crystal  space group  case  method  remark  result
InBi(BO3)2  R-3  -  ML-HSE06  -  ion-clamped dielectric constant 3.8
Cs2Sn4O9  C2/m  (100) slab  ML-r²SCAN  -  IP 4.1 eV
GaP0.6875As0.3125/Ga0.5625In0.4375P, pseudomorphic on Si0.1875Ge0.8125(001)  -  -  ML-HSE06 with spin–orbit coupling  this method failed a lab check  barrier height for electrons going from GaAs0.3125P0.6875 to In0.4375Ga0.5625P 0.0 eV
Ca2AcBiO6  R3  -  ML-r²SCAN  -  predicted energy gap 2.4 eV